Neural-network predictions for known or invented materials.

Calculations on a-H7N30Si63 (ρ = 2.383 g/cm³) with ML-r2SCAN+rVV10 (remark: a learned potential made the glass) yield an energy of formation ΔEf of -0.39 eV per atom.
With ML-r2SCAN+rVV10, we obtain for amorphous Se7Ge3Te90 (remark: a learned potential made the glass) an energy of formation ΔEf of 0.12 eV per atom.
With ML-r2SCAN+rVV10, we obtain for a-Si0.91Al0.09O0.94N0.68 (remark: a learned potential made the glass) an energy of formation ΔEf of -2.07 eV per atom.
With ML-DFT (r2SCAN), we obtain for Zr35Ni24Ti21Si20 metallic glass (remark: a learned potential made the glass) an energy of formation ΔEf of -0.46 eV per atom.